Machine-learning estimates for known or invented materials (not calculations):

Formula; Functional; Density [g/cc]
amorphous Si55Al38Ti7 oxide; an ML model of a learned potential; 2.42
amorphous Si33Se67; an ML model of a learned potential; 3.01
amorphous 35Ta2O5-43.8SrO-10.9Al2O3-10.2SiO2 (mol%); an ML model of a learned potential; 5.77
amorphous Si0.81Ta0.12Ti0.07O1.301N0.506; an ML model of a learned potential; 3.24
SiScYON glass (16.3 at.% Si, 13.1 at.% Sc, 11.4 at.% Y, 38.4 at.% O and 20.7 at.% N); an ML model of a learned potential; 3.90
amorphous As20Sb12S68; an ML model of a learned potential; 3.14
amorphous Si0.58Al0.37Y0.05O1.215N0.384; an ML model of a learned potential; 2.82
amorphous Ge12Si41Se47; an ML model of a learned potential; 3.51
amorphous Si41Sr30Mg15Al14 oxide; an ML model of a learned potential; 3.24
amorphous 75.8SiO2-13.7Y2O3-10.6Ta2O5 (mol%); an ML model of a learned potential; 3.78
amorphous Sb53Se47; an ML model of a learned potential; 5.51
amorphous Al77Sr10Si8Ti5 oxide; an ML model of a learned potential; 3.07